The point defect As_Cd in orthorhombic As2BaCaCd (space group Cmc21, #36) (defect formation energy minimized over growth conditions) was studied in ML-r2SCAN+rVV10 with HSE06 band edges (remark: further charges may be stable), where its defect formation energy E^f for a mid-gap Fermi level equals 1.46 eV.

The point defect V_Fe in orthorhombic FeHSe2 (space group Pca21, #29) (defect formation energy minimized over growth conditions) was studied in ML-r2SCAN+rVV10 with HSE06 band edges (remark: further charges may be stable), where its defect formation energy E^f for a mid-gap Fermi level equals 1.05 eV.

Within ML-r2SCAN with HSE06 band edges, the point defect Be_Gd in rhombohedral Ba6CaGd6HfO18 (space group R-3, #148) (defect formation energy minimized over growth conditions) (remark: further charges may be stable) is found to have a defect formation energy E^f for a mid-gap Fermi level of 1.11 eV.

P on Si's site in TiFeRuSi (space group F-43m) (in the growth that favours it most) was studied in ML-r2SCAN with HSE06 band edges (remark: further charges may be stable), where its defect formation energy E^f for a mid-gap Fermi level equals 1.81 eV.

Mg on Sc's site in ScOCl (space group Pmmn) (in the growth that favours it most) was studied in ML-r2SCAN+rVV10 with HSE06 band edges (remark: further charges may be stable), where its defect formation energy E^f for a mid-gap Fermi level equals 0.33 eV.

The point defect Sb_S in tetragonal Cd2SSe (space group P-4m2, #115) (defect formation energy minimized over growth conditions) was studied in ML-r2SCAN+rVV10 with HSE06 band edges (remark: further charges may be stable), where its defect formation energy E^f for a mid-gap Fermi level equals 1.31 eV.

The point defect Mn_W in hexagonal B7N7S8W4 (space group P-6, #174) was studied in an ML model of the study of a defect (r2SCAN, against HSE06's band edges) (remark: further charges may be stable), where its formation energy of the defect with the Fermi level at mid-gap, under growth conditions that favour it equals 2.36 eV.

Within an ML model of the study of a defect (r2SCAN, against HSE06's band edges), the point defect H_i in monoclinic MgMo2O7 (space group P21/c, #14) (remark: further charges may be stable) is found to have a formation energy of the defect with the Fermi level at mid-gap, under growth conditions that favour it of 0.35 eV.

The point defect V_Pb in rhombohedral LaPb2Se5SnTl (space group R3m, #160) (defect formation energy minimized over growth conditions) was studied in ML-r2SCAN+rVV10 with HSE06 band edges (remark: further charges may be stable), where its defect formation energy E^f for a mid-gap Fermi level equals -0.31 eV.

Within ML-r2SCAN with HSE06 band edges, the point defect S_Sb in trigonal In4S9Sb2 (space group P-3c1, #165) (defect formation energy minimized over growth conditions) (remark: further charges may be stable) is found to have a defect formation energy E^f for a mid-gap Fermi level of 1.20 eV.

Within an ML model of the study of a defect (r2SCAN, against HSE06's band edges), interstitial F in MgCdSi2P4 (space group I-4) (remark: further charges may be stable) is found to have a formation energy of the defect with the Fermi level at mid-gap, under growth conditions that favour it of 2.04 eV.

The point defect Fe_O in hexagonal LiNbO2 (space group P63/mmc, #194) (defect formation energy minimized over growth conditions) was studied in ML-r2SCAN with HSE06 band edges (remark: further charges may be stable), where its defect formation energy E^f for a mid-gap Fermi level equals 3.29 eV.

Cl on S's site in Na3PS4 (space group Pmn21) (in the growth that favours it most) was studied in ML-r2SCAN with HSE06 band edges (remark: further charges may be stable), where its defect formation energy E^f for a mid-gap Fermi level equals 1.47 eV.

The point defect Ba_S in tetragonal HgMgS2 (space group I-42d, #122) (defect formation energy minimized over growth conditions) was studied in ML-r2SCAN+rVV10 with HSE06 band edges (remark: further charges may be stable), where its defect formation energy E^f for a mid-gap Fermi level equals 2.93 eV.

The point defect Li_Sr in orthorhombic O13Re2Sr5Zn (space group Pbcn, #60) (defect formation energy minimized over growth conditions) was studied in ML-r2SCAN with HSE06 band edges (remark: further charges may be stable), where its defect formation energy E^f for a mid-gap Fermi level equals 1.63 eV.

Within ML-r2SCAN+rVV10 with HSE06 band edges, the point defect V_Cu in monoclinic Ag4Cu2Hg3S3Se9Si3 (space group C2/c, #15) (defect formation energy minimized over growth conditions) (remark: further charges may be stable) is found to have a defect formation energy E^f for a mid-gap Fermi level of 0.24 eV.

Mn on Y's site in Y2O3 (space group P-3m1) (in the growth that favours it most) was studied in ML-r2SCAN with HSE06 band edges (remark: further charges may be stable), where its defect formation energy E^f for a mid-gap Fermi level equals 1.09 eV.

Within ML-r2SCAN with HSE06 band edges, the point defect Li_Be in tetragonal BeCu2S4Si (space group I-42m, #121) (defect formation energy minimized over growth conditions) (remark: further charges may be stable) is found to have a defect formation energy E^f for a mid-gap Fermi level of -0.43 eV.

Within ML-r2SCAN with HSE06 band edges, the point defect S_Rb in monoclinic HgRb4S3 (space group Cc, #9) (defect formation energy minimized over growth conditions) (remark: further charges may be stable) is found to have a defect formation energy E^f for a mid-gap Fermi level of 1.47 eV.

The point defect Nd_Zn in tetragonal MgS4Zn3 (space group I-42m, #121) (defect formation energy minimized over growth conditions) was studied in ML-r2SCAN with HSE06 band edges (remark: further charges may be stable), where its defect formation energy E^f for a mid-gap Fermi level equals 1.20 eV.

The point defect Tb_Na in orthorhombic CuNaSnTe2 (space group Pnma, #62) (defect formation energy minimized over growth conditions) was studied in ML-r2SCAN with HSE06 band edges (remark: further charges may be stable), where its defect formation energy E^f for a mid-gap Fermi level equals 1.45 eV.

The point defect Zn_Tl in monoclinic Te2Tl2Zn (space group C2/c, #15) (defect formation energy minimized over growth conditions) was studied in ML-r2SCAN+rVV10 with HSE06 band edges (remark: further charges may be stable), where its defect formation energy E^f for a mid-gap Fermi level equals 1.05 eV.

Interstitial H in Ba3Mg6Ga7Au3Se21 (space group R32) was studied in an ML model of the study of a defect (r2SCAN+rVV10, against HSE06's band edges) (remark: further charges may be stable), where its formation energy of the defect with the Fermi level at mid-gap, under growth conditions that favour it equals 1.39 eV.

The point defect Cl_O in rhombohedral B2Bi2O7Ra (space group R32, #155) (defect formation energy minimized over growth conditions) was studied in ML-r2SCAN with HSE06 band edges (remark: further charges may be stable), where its defect formation energy E^f for a mid-gap Fermi level equals 1.69 eV.

Co on Hf's site in BaHfF6 (space group R-3) (in the growth that favours it most) was studied in ML-r2SCAN with HSE06 band edges (remark: further charges may be stable), where its defect formation energy E^f for a mid-gap Fermi level equals -0.16 eV.

The point defect Li_Hg in orthorhombic CuHg2InS4 (space group Pmn21, #31) (defect formation energy minimized over growth conditions) was studied in ML-r2SCAN with HSE06 band edges (remark: further charges may be stable), where its defect formation energy E^f for a mid-gap Fermi level equals 0.39 eV.

Within ML-r2SCAN with HSE06 band edges, the point defect Pt_Ga in hexagonal GaN (space group P63mc, #186) (defect formation energy minimized over growth conditions) (remark: further charges may be stable) is found to have a defect formation energy E^f for a mid-gap Fermi level of 6.92 eV.

Within ML-r2SCAN with HSE06 band edges, Se vacancy in Mg2CdZnSe4 (space group I-42m) (in the growth that favours it most) (remark: further charges may be stable) is found to have a defect formation energy E^f for a mid-gap Fermi level of 2.07 eV.

Within ML-r2SCAN with HSE06 band edges, F on Se's site in CuAlSeS (space group I212121) (in the growth that favours it most) (remark: further charges may be stable) is found to have a defect formation energy E^f for a mid-gap Fermi level of 2.09 eV.

Within an ML model of the study of a defect (r2SCAN+rVV10, against HSE06's band edges), the point defect O_i in trigonal InSiTe3 (space group P-31m, #162) (remark: further charges may be stable) is found to have a formation energy of the defect with the Fermi level at mid-gap, under growth conditions that favour it of 2.40 eV.

The point defect W_Ta in trigonal Ba3CdO9Ta2 (space group P-3m1, #164) (defect formation energy minimized over growth conditions) was studied in ML-r2SCAN with HSE06 band edges (remark: further charges may be stable), where its defect formation energy E^f for a mid-gap Fermi level equals -0.54 eV.

Cl on O's site in As2Te2O (space group R-3m) was studied in an ML model of the study of a defect (r2SCAN+rVV10, against HSE06's band edges) (remark: further charges may be stable), where its formation energy of the defect with the Fermi level at mid-gap, under growth conditions that favour it equals 1.24 eV.